Estimated by a model fitted to DFT

With ML-estimated DFT-r2SCAN, we obtain for interstitial palladium diffusion in β-Ga₂O₃ (net charge 0) a migration barrier of 0.31 eV.

With ML-estimated DFT-r2SCAN, we obtain for Fe migration by the vacancy mechanism in Cu [Fm-3m] (fcc, on Cu's site, paired with a vacancy of Cu) a migration barrier of 0.8 eV.

With estimated DFT-HSE06, we obtain for Pd migration by the interstitial mechanism in CaF2 [Fm-3m] (fluorite-type, charge +2) a migration barrier of 2.17 eV.

With estimated DFT-HSE06, we obtain for interstitial lutetium diffusion in bulk 2H-WSe₂ (singly positive) a migration barrier of 1.62 eV.

With ML-predicted DFT-r2SCAN, we obtain for N migration by the interstitial mechanism in BAs [F-43m] (zinc-blende, charge 0) a migration barrier of 1.5 eV.

With ML-predicted DFT-r2SCAN, we obtain for interstitial cadmium diffusion in monoclinic ZrO₂ (net charge 0) a migration barrier of 2.13 eV.

With ML-predicted DFT-r2SCAN, we obtain for interstitial tantalum diffusion in garnet Al₅Y₃O₁₂ (doubly positive) a migration barrier of 1.44 eV.

With ML-predicted DFT-r2SCAN, we obtain for interstitial molybdenum diffusion in anatase TiO₂ (doubly positive) a migration barrier of 1.49 eV.